Properties predicted by machine learning for known or invented materials (not calculations):

| Formula | Space group | Functional | Result |
|---|---|---|---|
| Y3RhRu2Zn3 | Cmme | ML-DFT-r2SCAN | colour parameter L* 80.7 |
| Y5Sn2Si2 | Cmce | ML-DFT-r2SCAN | modulus of elasticity in tension 96 GPa |
| tetragonal intermetallic LaNi4Sn | #75 | ML-DFT-r2SCAN | interband ε_2 averaged over 800–2500 nm 48.9 |
| tetragonal intermetallic TiMn4Al3 | #123 | ML-DFT-r2SCAN | crystal density 5.07 g/cm^3 |